Students should remember that CsZr₁.₈₄W₀.₁₆O₆ has an ML-estimated forbidden gap of 3.98 eV. Students should remember that CrO has an ML-estimated forbidden gap of 1.81 eV.